formula  space group  theory  ε2 at 633 nm
Ca4Zn2In3Ga11Sn8  Pmm2, #25  ML-r2SCAN  30.8
LiAg5Au4  Cmmm, #65  ML-r2SCAN  3.0
Mg4Pb3  R-3m, #166  ML-r2SCAN  28.9
LaZnW2Ge2  P4mm, #99  ML-r2SCAN  21.4
Sc2Cd3Bi6Te13As3  C2/m, #12  ML-r²SCAN+rVV10  23.8
V3IrS8  C2/m, #12  ML-r²SCAN+rVV10  11.7
Y2ZrNbZn19NiAu2  P3m1  ML-r2SCAN  22.9
Hf2Pd2B  P-62c, #190  ML-r2SCAN  19.6
Sr4Ga3Bi8  P-4m2  ML-r²SCAN+rVV10  13.9
Sr3Mg7Cu2  R-3m  ML-r2SCAN  7.0
Ru3Ni8Al  R3m, #160  ML-r2SCAN  31.9
BaNi6Zn6  Immm, #71  ML-r2SCAN  17.2